Calculated results with some random noise added

With approximate HSE06, we obtain for Be_B–V_B pair in the -4 charge state in BN [F-43m] (zinc-blende) (remark: The guest and the vacancy have formal charges of one sign, so they may repel, and be kept together only by the definition) a diffusion barrier (in all three dimensions) of 3.31 eV.
With approximate HSE06, we obtain for N on O moving with a neighbouring V_O [+1] in bixbyite In2O3 a migration barrier (in all three dimensions) of 2 eV.
With approximate r2SCAN, we obtain for migration of interstitial cobalt in LaAlO3 [R-3c] (rhombohedral, charge +1) (remark: At the highest saddle the closed shell isn't the lowest electronic state; If the spin changes on the way, to 2 unpaired electrons, the barrier in r2SCAN could be as low as 1.99 eV; If the spin changes on the way, to 2 unpaired electrons, the barrier in HSE06 could be as low as 1.74 eV) a hopping barrier for long-range diffusion (along [1 2 -1]) of 2.73 eV.
Calculations on diffusing Mo interstitials carrying total charge +2 in Ga2O3 [C2/m] (β-phase, unpaired electrons: 2) with approximate r2SCAN (remark: In r2SCAN a form with the displaced host atom further from the guest, or the host further rearranged, lies up to 0.3 eV below the lowest compact form) yield a kinetic barrier to long-range diffusion (along [0 1 0]) of 1.14 eV.
Calculations on Pt interstitial with charge 0 in ZrO2 (monoclinic) with approximate r2SCAN (remark: The lowest form's or the saddle's largest moves, in the smaller cell and then in HSE06, add up to over 0.8 Å, so HSE06's value is less sure) yield a migration barrier (within the (1 0 0) plane) of 2.35 eV.
Calculations on interstitial Ar atoms in charge state 0 in α-Al2O3 with approximate HSE06 (remark: The lowest form's or the saddle's largest moves, in the smaller cell and then in HSE06, add up to over 0.8 Å, so HSE06's value is less sure) yield a migration barrier (within the (0 0 1) plane) of 1.49 eV.
With approximate r2SCAN, we obtain for Ti-site Ta with an adjacent Ti vacancy in C54 TiSi2 a migration barrier (in all three dimensions) of 4.71 eV.
With approximate r2SCAN, we obtain for the +2 state of Pt atom at an interstitial site in wurtzite BeO a migration barrier (in all three dimensions) of 1 eV.
With approximate HSE06, we obtain for B migration by the interstitial mechanism in GeO2 [P3121] (α-quartz, charge +3) (remark: r2SCAN's barrier changed by +0.32 eV from the smaller supercell to the larger, so it may not be converged in the cell's size) a hopping barrier for long-range diffusion (along [0 0 1]) of 1.06 eV.
Calculations on Ni atom at an interstitial site in charge state +1 in zinc-blende CdTe (unpaired electrons: 1) with approximate r2SCAN (remark: The search reached its limit of time before it had tried every likely hop, so a lower path is likelier than usual) yield a migration barrier (in all three dimensions) of 0.54 eV.
Calculations on interstitial Hf diffusion in GaN [P63mc] (wurtzite, charge +4) with approximate r2SCAN (remark: In r2SCAN a form with the displaced host atom further from the guest, or the host further rearranged, lies up to 0.2 eV below the lowest compact form) yield a migration energy (within the (0 0 1) plane) of 1.56 eV.
Calculations on Br atom at an interstitial site [-1] in zinc-blende ZnSe with approximate HSE06 yield a migration enthalpy (in all three dimensions) of 0.14 eV.
With approximate r2SCAN, we obtain for the +2 state of W_i in bixbyite Y2O3 (unpaired electrons: 2) a migration barrier (in all three dimensions) of 2.3 eV.
With approximate r2SCAN, we obtain for F_int(-1) in Sc2O3 (bixbyite) a diffusion barrier (in all three dimensions) of 1.25 eV.
With approximate HSE06, we obtain for Pd interstitial carrying total charge 0 in zinc-blende ZnTe a hopping barrier for long-range diffusion (in all three dimensions) of 0.06 eV.
With approximate r2SCAN, we obtain for B_i^+3 in TiO2 (rutile) a diffusion barrier (along [0 0 1]) of 0.72 eV.